ML estimates for known or invented materials (not simulated directly).

- YLaIn6 in P4/mmm: ML-r2SCAN transverse sound speed 1.97 km/s
- Er5Ga2Co2Ni3Sn3 in P-62m: ML-r2SCAN transverse sound speed 2.30 km/s
- C14H8Mn2N12Mo in P-1: ML-r2SCAN+rVV10 transverse sound speed 2.36 km/s
- CaLaCo4N4 in P4/mmm: ML-r2SCAN transverse sound speed 3.46 km/s